Dy2MnGe2 [P4/mbm, no. 127] by ML-DFT (r2SCAN) → resistivity ρ at 300 K 84 μΩ-cm
Sc3HfTa2N6 [Cmcm, no. 63] by ML-DFT (PBEsol) → resistivity ρ at 300 K 24.8 μΩ-cm
CaIn2Ge2 [I4/mmm] by ML-PBEsol + SOC → resistivity ρ at 300 K 43.4 μΩ-cm
Pt2Ga2Zn [C2/c, no. 15] by ML-DFT (r2SCAN) → resistivity ρ at 300 K 18.3 μΩ-cm
FeAl3Si2 [Pbcn, no. 60] by ML-DFT (r2SCAN) → resistivity ρ at 300 K 71 μΩ-cm
Hf2NH2 [P-3m1, no. 164] by ML-DFT (r2SCAN) → resistivity ρ at 300 K 15.6 μΩ-cm
Tm5Ti6Al9 [Pnnm, no. 58] by ML-DFT (r2SCAN) → resistivity ρ at 300 K 131 μΩ-cm
Ba5Au2N2 [C2/m] by ML-DFT (r2SCAN) → resistivity ρ at 300 K 143 μΩ-cm